Estimated by a model fitted to DFT

Crystal	Functional	W_sep [J/m²]
P41212 Ti5Si4(100) on P-3m1 NiTe2(0001)	surrogate r2SCAN+rVV10	2.1